Task: estimate the ML-r²SCAN result for monoclinic Ba₂GeMo₃O₁₃ (P2₁/c).
Answer: hole effective mass mp* 10.9 m_0

Q: What does ML-r²SCAN give for a monoclinic Li₂AlInSeS₃(102̄) slab (P2₁)?
A: The surface energy γ is 0.50 J/m².

Q: What does ML-r²SCAN give for TiS on F-terminated diamond(111)?
A: The γ_int is -4.76 J/m².

Task: estimate the ML-r²SCAN result for orthorhombic calcium pyroniobate (Ima2) (remark: without LO-TO splitting).
Answer: maximum zone-center phonon frequency (no LO-TO splitting) 881 cm⁻¹

Q: What does ML-r2SCAN+D4 give for the (100) surface of Sb2OSe2 (Pnma)?
A: The ionization potential (IP) is 5.22 eV.

Task: estimate the ML-r2SCAN+rVV10 result for a-Hf₃₀.₅Sc₃.₄O₆₆.₁ (remark: a learned potential made the glass).
Answer: ΔE_form -3.74 eV atom⁻¹

Task: estimate the ML-r²SCAN result for dilute-limit Ga incorporation in hexagonal titanium (P6₃/mmc).
Answer: heat of solution ΔH_sol from the pure element -1.15 eV

Q: What does ML-r²SCAN give for Na in Mo at 450 K?
A: The segregation free energy at grain boundaries (ΔF_seg) is -1.21 eV.

Q: What does ML-r2SCAN+rVV10 with HSE06 band edges give for a Fm3̄m PbS (100)/I4₁/amd ScPO₄ (100) junction?
A: The valence band discontinuity ΔEv (positive if higher in PbS) is 3.94 eV.

Q: What does ML-r2SCAN+rVV10 give for orthorhombic RbPSeS₂ (Cmm2)?
A: The hole effective mass mp* is 1.62 m_0.

Task: estimate the ML-r2SCAN+rVV10 result for monoclinic C₁₃H₁₃N₃OS (P2₁).
Answer: me* 6.2 m_0

Task: estimate the ML-HSE result for KInTe (Cm).
Answer: estimated Eg 1.10 eV

Q: What does ML-r2SCAN+rVV10 give for orthorhombic Zr₅Sc₂₅N₁₂O₈ (F222)?
A: The bulk modulus K is 156 GPa.

Q: What does ML-r²SCAN give for a tetragonal Mn₄PbGe(001) slab (P4/nmm)?
A: The work function is 4.25 eV.

Task: estimate the ML-r²SCAN result for the (0001) surface of Y7CoNi15Ge4B7 (P6222).
Answer: E_ads(F) from r2SCAN -2.41 eV

Q: What does ML-r2SCAN+D4 give for an orthorhombic Sr₃VSe₅(101) slab (Pnma)?
A: The ionization potential (IP) is 4.07 eV.

Task: estimate the ML-r2SCAN+rVV10 result for a tetragonal RbIn₃(100) slab (I4̄m2).
Answer: surface energy γ 0.53 J/m²

Task: estimate the ML-r2SCAN+rVV10 result for orthorhombic CuBe₂BS₄ (Pnma).
Answer: E_f -0.77 eV atom⁻¹

Task: estimate the ML-r2SCAN+rVV10 result for the VGeS₃ homobilayer (remark: this method failed a lab check).
Answer: interlayer separation energy 0.291 J/m²

Q: What does ML-r²SCAN give for hexagonal BaRhSn (P6̄m2)?
A: The E_f is -0.56 eV atom⁻¹.

Q: What does ML-r²SCAN give for a neutral Ni vacancy in NbCu4NiPd3Pt12 (P4/mmm) (Ni-rich)?
A: The formation energy is 1.07 eV.

Q: What does ML-r2SCAN+rVV10 give for bilayer PbSb2S4 (remark: this method failed a lab check)?
A: The interlayer separation energy is 0.290 J/m².

Task: estimate the ML-r2SCAN+U result for BaLa2NiO5 (Pnma).
Answer: shear modulus 51 GPa